Machine-learned estimates follow: all values approximate what the named method would give, and none is a calculation or measurement. Some random noise has been added.

ML-r2SCAN | one Ru atom in an interstitial position sitting between the amorphous Ga2O3 film and the Si(001) surface (remark: an idealized interface; a learned potential made the glass) | interfacial segregation energy (energy at the preferred interface site, taking the semiconductor interior as zero) | about -0.4 eV
Applied to interstitial Mn at the Be (hcp)/SiGe(001) interface (remark: an idealized interface), ML-r2SCAN gives the segregation energy per atom (most stable interface position minus a position inside the semiconductor) as about -2.3 eV.
For Al3Sc(111) deposited over F impurities at 3.7e14 cm⁻² on Ta2C(0001) (anti-CdI2 structure) (remark: this method has passed no lab check, and failed one on pairs that react), the ML-r2SCAN+rVV10 work of separation is 2.34 J/m2.
When a defect pair in GaAs (F-43m) with an extra Mo atom between lattice sites next to substitutional In on the Ga site (remark: all defects neutral) is treated with ML-HSE06, the pair binding energy is 0.4 eV.
According to ML-r2SCAN+rVV10, the work of separation (relaxed separated slabs minus the joined interface, per unit area, with the impurity on its preferred side) for an overlayer of Mo(110) on TaN-ended Ta2N(11-21) (ε-Fe2N structure) with B at an areal density of 7.8 nm^-2 at the buried interface (remark: this method has passed no lab check, and failed one on pairs that react) equals about 5.2 J/m2.
For reference, the ML-HSE06 neutral binding energy (referenced to the two isolated neutral defects, positive if pairing is favoured) for a pair of adjacent defects in SiGe, ordered as zinc blende (the real alloy is random) comprising the Zn interstitial and the Co_i defect is 1.2 eV.
Entry for one Mg atom in place of a host Ge atom and the Si monovacancy on neighbouring sites in SiGe: ML-HSE06 pair stabilization energy (energy saved by combining two neutral defects into a neutral complex) = 2.5 eV.
For the nearest-neighbour configuration of Re at a site normally held by Si and Au occupying one Si site in SiGe, ordered as zinc blende (the real alloy is random) (remark: all defects neutral), ML-HSE06 gives the defect-defect binding energy as about 0.6 eV.
System: a complex of one vacancy and one Se and three B on adjoining lattice sites in Ge; functional: ML-HSE06; cluster binding energy (isolated neutral vacancy and dopants minus the neutral cluster): 2.7 eV.
ML-r2SCAN+rVV10 puts the relaxed interfacial work of separation for the Pt(001)/lithium niobate-type LiNbO3(11-20) junction incorporating 0.45 ML of Zr (remark: this method failed a lab check: a work of adhesion's change between two substrates) at about 2.10 J/m².
The total association energy (energy released when the vacancy and all dopants come together, all species neutral) for a complex of one vacancy and one Mg and three N on adjoining lattice sites in germanium, according to ML-HSE06, is 6.04 eV.
ML-r2SCAN puts the segregation energy (energy change on moving the dopant from inside the semiconductor to its most stable interface site) for interstitial Li at the Si(001) face beneath a layer of Mo3Ge (remark: an idealized interface) at -0.6 eV.
Checked the ML-HSE06 incremental binding energy (separate cluster and interstitial minus the combined complex, all neutral) for a vacant site bordered by two Bi in substitutional positions in Si with Ni at an interstitial site attached and got 1.9 eV.
The interstitial binding energy (relative to the existing neutral cluster and a distant neutral interstitial, positive if bound) that ML-HSE06 assigns to the Sn3V complex in Ge after capturing interstitial S is 2.9 eV.
For Mg(0001) on YSi(010) (CrB structure) with 1/3 ML of O between them (remark: not checked against measurements), the ML-r2SCAN impurity-modified work of separation is 1.5 J/m2.
System: a layer of Cu(111) on a substrate of Li2SiO3(100) (lithium metasilicate structure) with O impurities at 5.4e14 cm⁻² sandwiched between them (remark: this method failed a lab check: a work of adhesion's change between two substrates); functional: ML-r2SCAN+rVV10; impurity-modified work of separation: 0.5 J/m².
